Surrogate-model predictions for known or invented materials:

Compound, Space group, Functional, Debye temperature TD [K]
MoNi4Pt, F-43m, ML-DFT (r2SCAN), 468
Rh₆Co₃Al₆Ti₂Ta, P1, ML-DFT (r2SCAN), 477
CuGe₃Zn₄, P4/mmm, ML-DFT (r2SCAN), 223
As₁₀Se₃, R3̄m, ML-r2SCAN+rVV10, 257
MoAs₅Pd₅Ru, C2, ML-DFT (r2SCAN), 283
Ir₃Ga₈Cr₃MnMgSr₄, R3̄m, ML-DFT (r2SCAN), 284
Sb₃SiAs₄, Pmmm, ML-DFT (r2SCAN), 254
Ga₂Ir₂Mg, P4/mbm, ML-DFT (r2SCAN), 305
Bi₈CaSr₁₀Ba, P2₁, ML-DFT (r2SCAN), 168
Au₂NiSc₃As₃, P6̄2m, ML-DFT (r2SCAN), 297
Hf2Al3Zn2Cr, P-3m1, ML-DFT (r2SCAN), 393
Ti3RhIrIn3, P-6, ML-DFT (r2SCAN), 339
GeRhBi₂, P3̄m1, ML-DFT (r2SCAN), 177
ScAgSe, P2₁3, ML-DFT (r2SCAN), 225
Hf2PtHg3, R-3m, ML-DFT (r2SCAN), 199
AlHgPd₆, Fm3̄m, ML-DFT (r2SCAN), 230
Sr₉V₂P₂W₃O₂₈, P1, ML-DFT (r2SCAN), 366
Al₂SiSnRu₄, Ibam, ML-DFT (r2SCAN), 492
VTi₅N₃, Cmmm, ML-DFT (r2SCAN), 741
C₁₄H₈Se₂, P2₁/c, ML-r2SCAN+rVV10, 241
Li₄SeO₅, C2/c, ML-r2SCAN+rVV10, 591
Ra2Ta5O9, P4/mmm, ML-DFT (r2SCAN), 463
Zr12Te7As4Se, C2/c, ML-DFT (r2SCAN), 312
Ir₃RhSc₂, R3̄m, ML-DFT (r2SCAN), 357